A fitted model's guesses for known or invented materials:

crystal, symmetry, case, theory, remark, (0/-1) CTL above the VBM [eV]
Na2O2, P-62m, Na-site vacancy (V_Na), ML-r²SCAN with HSE06 band edges, further charges may be stable, 1.67
Na2CdSnSe2S2, P1, Sn vacancy, ML-HSE06, further charges may be stable, 2.01
Sn2BeMgAs4, I-4, Sn-site Ni (Ni_Sn), ML-r²SCAN+rVV10 with HSE06 band edges, further charges may be stable, 0.45
C9H7ClO4Mn, C2/c, Cl-site vacancy (V_Cl), ML-DD-RSH-CAM, further charges may be stable, 5.13
LaY3O6, Ia-3, La-site Mg (Mg_La), ML-r²SCAN with HSE06 band edges, further charges may be stable, 1.10
SnPdK2Se4, I4/mcm, Pd-site vacancy (V_Pd), ML-r²SCAN with HSE06 band edges, further charges may be stable, 0.90
Pd3Nb2Se8, Pbam, antisite Pd on the Nb sublattice (Pd_Nb), ML-HSE06, further charges may be stable, 0.77
As2S3, C2/m, antisite S on the As sublattice (S_As), ML-r²SCAN+rVV10 with HSE06 band edges, further charges may be stable, 0.63